Estimated by a model fitted to DFT

monoclinic ZrO2, H at an interstitial site and P occupying one Zr site side by side / ML-estimated HSE06 / binding energy for P_Zr(-1) + H_i(-1) → P_Zr–H_i(-2) 1.03 eV
tungstenite (WS2) (space group P63/mmc), oxygen atom occupying a sulfur site next to yttrium in place of one tungsten atom / estimated HSE06 / stabilization energy of the pair in O_S(0) + Y_W(-1) → O_S–Y_W(-1) 0.86 eV
zinc-blende ZnS, nearest-neighbour configuration of the Co_i defect and a single N atom replacing S / estimated HSE06 / binding energy (positive if they attract) (between neutral defects) 3.81 eV
sinoite (Si2N2O), I substituting for O next to a F_i interstitial / ML-predicted HSE06 (remark: shallow levels aren't counted) / transition level below conduction band (0/-2) 1.57 eV